ML estimates for known or invented materials (not simulated directly):

With ML-r2SCAN+rVV10, we obtain for melt-quenched amorphous Hf<sub>32.5</sub>Al<sub>4.4</sub>O<sub>46.1</sub>N<sub>17</sub> (remark: a learned potential made the glass) a Young's modulus of 163 GPa.